# A fitted model's guesses for known or invented materials (not simulated directly)

[ML-DFT (r2SCAN)] Au2MnAl in Fm-3m: reflectivity at 450 nm = 48.6 %
[ML-DFT (r2SCAN)] orthorhombic La7Mg3N2 in Cmmm, orthorhombic: reflectivity at 450 nm = 52.5 %